Properties predicted by machine learning for possibly hypothetical materials (not first-principles results):

Ba in Mo at 550 K | ML-DFT-r2SCAN | ΔG_seg (bulk → GB) -2.55 eV
Hg2CdCaTe4 (space group I-42m, No. 121) | ML-r²SCAN and r²SCAN+rVV10 | ion-clamped dielectric constant 8.3